These calculated values have been blurred a little, so none is exact

Calculations on C on O's site next to Y on Hf's site in monoclinic HfO2 with approximate HSE06 yield a transition level for -2/-3 relative to the VBM of 3.99 eV.
With approximate HSE06, we obtain for Ge occupying one Al site and one Ti atom in place of a host Al atom on neighbouring sites in α-Al2O3 (R-3c) an energy of the +2/+1 transition above the valence band top of 3.48 eV.
With approximate HSE06, we obtain for a complex of Be in place of one Al atom and C on the N site in wurtzite AlN (remark: Be_Al–C_N(+4) may not be converged) a transition level above valence band (+4/0) of 1.32 eV.
Calculations on Ga on Hf's site next to Y on Hf's site in HfZrO4 (Pc) (an ordered alloy) with approximate HSE06 (remark: some electrons of Ga_Hf–Y_Hf(-4) may be the host's own; the host may rearrange around Ga_Hf–Y_Hf(-4)) yield an energy of the -2/-4 transition above the valence band top of 4.86 eV.